# A fitted model's guesses for possibly hypothetical materials (not first-principles results)

HfMnNiAl5 (space group #107) by ML-r2SCAN meta-GGA -> solar absorptance at zero transmittance 43.3 %
In10AuAl6 (space group #162) by ML-r2SCAN meta-GGA -> solar absorptance at zero transmittance 16.6 %
MgIr4Si6 (space group #121) by ML-r2SCAN meta-GGA -> solar absorptance at zero transmittance 58.7 %
Ti2RuRh5B2 (space group #127) by ML-r2SCAN meta-GGA -> solar absorptance at zero transmittance 39.7 %
Rh4Fe2InSn (space group #123) by ML-r2SCAN meta-GGA -> solar absorptance at zero transmittance 44.3 %
Ti2Ta2GaC3 (space group #194) by ML-r2SCAN meta-GGA -> solar absorptance at zero transmittance 45.4 %
ZrNi4B4As2Ru2N2 (space group #123) by ML-r2SCAN meta-GGA -> solar absorptance at zero transmittance 45.0 %
ScAg2 (space group #194) by ML-r2SCAN meta-GGA -> solar absorptance at zero transmittance 40.3 %
SrHg3Ga (space group I4mm) by ML-r2SCAN meta-GGA -> solar absorptance at zero transmittance 34.6 %
Zn6Mg5Ga (space group #65) by ML-r2SCAN meta-GGA -> solar absorptance at zero transmittance 12.4 %
Mg2Te4S3 (space group P-3m1) by ML-r2SCAN+rVV10 -> solar absorptance at zero transmittance 52.0 %
MgPd2Ga5 (space group #71) by ML-r2SCAN meta-GGA -> solar absorptance at zero transmittance 29.3 %
La2Au5Zn5 (space group #47) by ML-r2SCAN meta-GGA -> solar absorptance at zero transmittance 31.9 %
Rh4Pt3Sr (space group #139) by ML-r2SCAN meta-GGA -> solar absorptance at zero transmittance 27.6 %
Ti2MoCo (space group #225) by ML-r2SCAN meta-GGA -> solar absorptance at zero transmittance 37.5 %
La2Pt3AuGe4 (space group #115) by ML-r2SCAN meta-GGA -> solar absorptance at zero transmittance 43.6 %
Gd2AgSe (space group #63) by ML-r2SCAN meta-GGA -> solar absorptance at zero transmittance 46.9 %
YCo4Ti3 (space group #166) by ML-r2SCAN meta-GGA -> solar absorptance at zero transmittance 46.8 %
La3Pd7Zn2 (space group #166) by ML-r2SCAN meta-GGA -> solar absorptance at zero transmittance 41.0 %
SrLiBi2 (space group P4/nmm) by ML-r2SCAN+rVV10 -> solar absorptance at zero transmittance 39.0 %
Ba2NiAgZn6 (space group P2/m) by ML-r2SCAN meta-GGA -> solar absorptance at zero transmittance 37.8 %
Ba3Lu2NbCo2Sn6 (space group #12) by ML-r2SCAN meta-GGA -> solar absorptance at zero transmittance 51.6 %
YIn6Al2 (space group C2/m) by ML-r2SCAN meta-GGA -> solar absorptance at zero transmittance 20.2 %
Sr2Ru3AgSb4 (space group #115) by ML-r2SCAN meta-GGA -> solar absorptance at zero transmittance 45.5 %